# Predictions of a model fitted to DFT for known or invented materials

Formula & Space group & Functional & Optical absorption per unit volume of a small spherical particle in water between 400 and 700 nm [μm²/μm³] \\
\hline
Ba$_{2}$Ca$_{2}$Zn$_{10}$In$_{5}$Au$_{5}$ & #63 & ML-r²SCAN & 15.0 \\
LiTa3Cr5Te8S4 & P4mm & ML-r²SCAN & 10.7 \\
Sr$_{2}$Rh$_{4}$AgAs$_{3}$ & #115 & ML-r²SCAN & 21.4 \\
SrAg$_{2}$Sn & #166 & ML-r²SCAN & 25.7 \\
IrPdSn & #11 & ML-r²SCAN & 16.5 \\
Au$_{4}$InSn$_{2}$Sb & #10 & ML-r²SCAN & 7.49 \\
Sc$_{6}$Ir$_{5}$Cu & #71 & ML-r²SCAN & 22.3 \\
La$_{2}$Ru & #62 & ML-r²SCAN & 11.3 \\